ML estimates for real and hypothetical materials (not simulated directly):

ML-r2SCAN meta-GGA predicts that Sn<sub>3</sub>Pd<sub>4</sub>La<sub>2</sub>As in P4mm has a ρλ of 15 ×10⁻¹⁶ Ω m². ML-r2SCAN meta-GGA gives Ga<sub>2</sub>Pt<sub>9</sub>V in P4/mmm a ρλ of 15 ×10⁻¹⁶ Ω m². ML-r2SCAN meta-GGA gives PtIr<sub>2</sub>Ga<sub>5</sub>Al<sub>10</sub> in Pmma a ρλ of 27 ×10⁻¹⁶ Ω m². ML-r2SCAN meta-GGA gives Fe<sub>4</sub>PdTa<sub>5</sub> in P4/mmm a ρλ of 13 ×10⁻¹⁶ Ω m².